ThFe$_{2}$B$_{2}$ (Fddd) by ML-r²SCAN => direction-averaged coefficient of linear thermal expansion (CLTE) at 300 K 6.3 ×10⁻⁶ K⁻¹
Na$_{3}$Sr$_{12}$Gd$_{3}$Ge$_{5}$O$_{28}$ (I4/mmm) by ML-r2SCAN, quasi-harmonic to first order => mean linear thermal expansion coefficient at 300 K from r2SCAN 11.6 ×10⁻⁶ K⁻¹
AgGaTe$_{2}$ (silver gallium ditelluride) (I$\bar{4}$2d) by ML-r²SCAN => direction-averaged coefficient of linear thermal expansion (CLTE) at 300 K 8.3 ×10⁻⁶ K⁻¹
SrCl2 (Pnma) by ML-r²SCAN => direction-averaged coefficient of linear thermal expansion (CLTE) at 300 K 24.0 ×10⁻⁶ K⁻¹
TiV$_{6}$Co$_{6}$Rh$_{2}$W (P$\bar{6}$m2) by ML-r2SCAN, quasi-harmonic to first order => mean linear thermal expansion coefficient at 300 K from r2SCAN 8.4 ×10⁻⁶ K⁻¹
LiNb6FeC4 (P63/mmc) by ML-r2SCAN, quasi-harmonic to first order => mean linear thermal expansion coefficient at 300 K from r2SCAN 6.2 ×10⁻⁶ K⁻¹
Sr$_{8}$TiCo$_{10}$O$_{27}$ (R$\bar{3}$m) by ML-r2SCAN, quasi-harmonic to first order => mean linear thermal expansion coefficient at 300 K from r2SCAN 10.4 ×10⁻⁶ K⁻¹
Ni2Si3O8 (P4332) by ML-r²SCAN => direction-averaged coefficient of linear thermal expansion (CLTE) at 300 K 5.1 ×10⁻⁶ K⁻¹
NbVB$_{4}$ (P4mm) by ML-r2SCAN, quasi-harmonic to first order => mean linear thermal expansion coefficient at 300 K from r2SCAN 5.8 ×10⁻⁶ K⁻¹
PbSn$_{2}$Ge (I$\bar{4}$2d) by ML-r²SCAN => direction-averaged coefficient of linear thermal expansion (CLTE) at 300 K 7.3 ×10⁻⁶ K⁻¹
FeNiPd$_{2}$ (P4/mmm) by ML-r²SCAN => direction-averaged coefficient of linear thermal expansion (CLTE) at 300 K 12.6 ×10⁻⁶ K⁻¹
Tl$_{4}$Pt$_{3}$Rh (P$\bar{6}$) by ML-r2SCAN, quasi-harmonic to first order => mean linear thermal expansion coefficient at 300 K from r2SCAN 15.7 ×10⁻⁶ K⁻¹